| formula | symmetry | system | method | ionization potential [eV] |
|---|---|---|---|---|
| (10-11)-oriented FeLaO3 surface | R-3c | from the bulk band edges | ML-r²SCAN | 4.73 |
| (01-12)-oriented Nb2MgRa3O9 surface | P-3m1 | from the bulk band edges | ML-r²SCAN | 5.54 |